Surrogate-model predictions for known or invented materials.

ML-r2SCAN run on iodine in copper at 850 K finished: segregation free energy at grain boundaries (ΔF_seg) = -1.26 eV
ML-r2SCAN run on monoclinic Zn6MoWN8 (P21), neutral Zn vacancy defect, at the Zn-rich extreme finished: ΔE_f = 4.39 eV
ML-r2SCAN+rVV10 with HSE06 band edges run on rhombohedral LiRhO2(0001) on top of cubic germanium(111) finished: valence band discontinuity ΔE_v (positive if higher in LiRhO2) = -1.46 eV
ML-r2SCAN+rVV10 with HSE06 band edges run on hexagonal silicon nitride (10-10) on top of monoclinic yttrium oxyorthogermanate (110) finished: valence band discontinuity ΔE_v (positive if higher in Si3N4) = 1.66 eV
ML-r2SCAN run on monoclinic Cu2ThTi2O7 (C2/m) finished: r2SCAN electronic dielectric constant = 6.05
ML-r2SCAN+rVV10 run on stack of two ScCl3 monolayers (remark: this method failed a lab check) finished: work of adhesion (W_ad) = 0.162 J m⁻²
ML-r2SCAN run on amorphous Ti56Ga44 (remark: a learned potential made the glass) finished: density (d) = 5.69 g cm⁻³
ML-r2SCAN run on tetragonal V5Rh4Pt(103) slab (P4/mmm) finished: electron work function = 4.43 eV